Surrogate-model predictions

When a defect pair of Cu in an interstitial position and a K dopant on a Ti site in anatase titanium(IV) oxide in I4_1/amd is calculated with surrogate HSE06, the association energy for (K_Ti-Cu_i)^{•} formed from K_Ti′ + Cu_i^{••} (energy cost of separating the pair) is 0.42 eV. We ran surrogate HSE06 on a complex of Nb substituting for Zr and Ti substituting for Zr (Nb_Zr–Ti_Zr) in monoclinic ZrO2 and found that its association energy for (Nb_Zr-Ti_Zr)^{×} formed from Nb_Zr^{•} + Ti_Zr′ (energy cost of separating the pair) is 0.28 eV. When a complex of Ga substituting for Hf and a Fe interstitial (Ga_Hf–Fe_i) in HfZrO4 in Pc, no. 7 (alloy in an ordered configuration) is calculated with surrogate HSE06, the association energy for neutral pair from neutral constituents (energy cost of separating the pair) is 3.55 eV. We ran surrogate HSE06 on interstitial Si next to interstitial Si in diamond cubic Si in Fd-3m and found that its association energy for (Si_i-Si_i)^{×} formed from Si_i^{×} + Si_i^{×} (energy cost of separating the pair) is 3.64 eV. We ran surrogate HSE06 on C on O's site next to Ga on Be's site in wurtzite BeO in P63mc and found that its association energy for neutral pair from neutral constituents (energy cost of separating the pair) is 5.8 eV. We ran ML-HSE06 on a complex of Be substituting for Al and Fe substituting for Al (Be_Al–Fe_Al) in rhombohedral LaAlO3 and found that its association energy for neutral pair from neutral constituents (energy cost of separating the pair) is 0.44 eV. When Y on Si's site next to interstitial vanadium (V, which isn't a vacancy) in alpha-quartz SiO2 in P3221 is calculated with ML-estimated HSE06, the association energy for (Y_Si-vanadium_i)′′ formed from Y_Si′ + vanadium_i′ (energy cost of separating the pair) is -0.08 eV. When a complex of Be substituting for Al and Ge substituting for Al (Be_Al–Ge_Al) in alpha-Al2O3 is calculated with surrogate HSE06, the association energy for (Be_Al-Ge_Al)′′′′ formed from Be_Al′ + Ge_Al′′′ (energy cost of separating the pair) is -0.85 eV. When a complex of C substituting for Sn and a vacant O site (C_Sn–Va_O) in rutile SnO2 in P42/mnm, no. 136 is calculated with ML-HSE06, the association energy for p-type limit, EF = Ev (energy cost of separating the pair) is 1.11 eV. We ran ML-predicted HSE06 on a complex of Fe substituting for Ga and a N interstitial (Fe_Ga–N_i) in β-Ga2O3 in C2/m, no. 12 and found that its association energy for (Fe_Ga-N_i)′′ formed from Fe_Ga′ + N_i′ (energy cost of separating the pair) is -0.1 eV. When a complex of Sn substituting for Al and a H interstitial (Sn_Al–H_i) in wurtzite AlN in P63mc, no. 186 is calculated with ML-HSE06, the association energy for neutral pair from neutral constituents (energy cost of separating the pair) is 3.39 eV. When a complex of O substituting for N and Ti substituting for Ga (O_N–Ti_Ga) in hexagonal GaN is calculated with ML-HSE06, the association energy for n-type limit, EF = Ec (energy cost of separating the pair) is 0.24 eV.